Estimates from a network trained on simulations for real and hypothetical materials.

We ran ML-DFT-HSE06 on MgGe2Pt8 in C2/m and found that its predicted band gap Eg is 0.00 eV. We ran ML-DFT-r2SCAN on amorphous La57Al32Si11 oxide (remark: a learned potential made the glass) and found that its energy of formation is -3.44 eV/atom. We ran ML-HSE06 on a learned potential's paths on tin vacancy hopping in tetragonal SnAs₂O₄ in P4₂/mbc (ion charge: 2, path: the easiest) and found that its diffusion barrier is 0.96 eV. When amorphous Fe58Co21Bi9B12 is calculated with ML-DFT-r2SCAN (remark: a learned potential made the glass), the formation energy E_f is 0.13 eV/atom. We ran ML-DFT-r2SCAN on orthorhombic BiAuRb₂ in Cmme and found that its heat of formation is -0.50 eV/atom. When tetragonal RuMoVNb in P4mm is calculated with ML-DFT-r2SCAN, the predicted band gap Eg is 0.00 eV. We ran ML-r2SCAN+rVV10 with HSE06 band edges on a palladium monotelluride (0001) (P6₃/mmc) contact on iron monosilicide (110) (P2₁3) (remark: this method failed a lab check) and found that its electron injection barrier is 0.79 eV. When orthorhombic Mo₉Hf₂Ca₆N₂O₂₅ in Pnma is calculated with ML-DFT-r2SCAN, the static dielectric constant κ is 20.1. We ran ML-DFT-r2SCAN on Zr4IrCu in I422 and found that its heat of formation is -0.42 eV/atom. When a film of a-TmYO₃ on 4H-SiC is calculated with ML-r2SCAN with hybrid band edges (remark: a learned potential made the glass; this method failed a lab check; 4f levels left out), the conduction band offset (CBO, TmYO₃ relative to 4H-SiC) is -0.07 eV. When the (010) surface of orthorhombic AgCa₃ in Pnma is calculated with ML-DFT-r2SCAN, the work function is 2.76 eV. We ran ML-r2SCAN+rVV10 with HSE06 band edges on a magnesium(101̄0) (P6₃/mmc) contact on MgB₉N(101̄1) (R3̄m) (remark: this method failed a lab check) and found that its electron injection barrier is 0.92 eV.